Output of a DFT surrogate (not calculations)

P-3m1 CaO2H2(0001) on P21/c Ba2TiO4(010) was studied in ML-r²SCAN+rVV10 with HSE06 band edges, where its valence band lineup (CaO₂H₂ measured from Ba₂TiO₄) equals -0.93 eV. 1L PtSe₂ supported on V(110) was studied in ML-r²SCAN+rVV10, where its work of separation without relaxation equals 3.60 J/m2. Within ML-HSE, the (10-11) surface of NaScO2 in P63/mmc (from the bulk band edges) is found to have an ionisation energy of 4.92 eV. Within ML-HSE, La₇S₅Sb in Cmcm is found to have a predicted band gap of 0.00 eV. Within ML-HSE, amorphous Ge₂₈Sb₁₃Te₅₉ (at.%) (remark: a learned potential made the glass) is found to have a predicted energy gap excluding band tails of 1.20 eV. Co₂Ni₂SiTi₂Zn in P4mm was studied in ML-r²SCAN, where its predicted band gap equals 0.00 eV. (Ba,Eu)Ox-inserted amorphous SiO₂/HfO₂ (inserted cations: 50% Ba, 50% Eu) was studied in ML-r²SCAN (remark: a learned potential made the glass; this method failed a lab check; the HfO2 is largely crystalline), where its threshold voltage shift equals -0.968 V. Within ML-r²SCAN with HSE06 band edges, AuCu on InAlAs₂(001) (remark: this method failed a lab check) is found to have an electron injection barrier of 0.67 eV. Within ML-r²SCAN, the point defect V_Fe (q = 0) in AlFe₈ in P3₁21 (Fe-rich limit) is found to have a formation energy of 1.60 eV. Within ML-r²SCAN, Ca₈O₄₀Ti₁₅Zr in Cm is found to have a clamped-ion permittivity ε∞ computed with the r2SCAN functional of 4.49. AgCl₂SSb in Cmcm was studied in ML-r²SCAN+rVV10, where its electron band mass equals 0.46 m0. GaAs0.9375P0.0625/In0.25Ga0.75As on GaAs(001) was studied in ML-HSE06 + spin-orbit coupling (remark: this method failed a lab check), where its valence band lineup (GaAs₀.₉₃₇₅P₀.₀₆₂₅ measured from In₀.₂₅Ga₀.₇₅As) equals -0.13 eV.